| Formula | Space group | Method | Estimated bandgap energy [eV] |
|---|---|---|---|
| Al₂Tl₂S₃O₁₃ | P-1, No. 2 | ML-HSE | 6.22 |